Estimated by a model fitted to DFT

Within ML-HSE, a nearest-neighbor C_i–F_O pair in sapphire (Al2O3) is found to have an E_bind (Fermi level at the valence band maximum, energy released on pairing) of -1.53 eV.